Machine-learning estimates for materials that may not exist (not calculations).

ML-HSE06 + spin-orbit coupling run on junction between In0.9375Al0.0625As0.9375Sb0.0625 and InP0.375As0.625, strained to InAs (001) (remark: this method failed a lab check) finished: CBO (InAs0.625P0.375 − In0.9375Al0.0625As0.9375Sb0.0625) = 0.10 eV
ML-DFT (r2SCAN) run on grossite (monocalcium dialuminate) (remark: without LO-TO splitting) finished: highest optical phonon frequency at Γ = 953 1/cm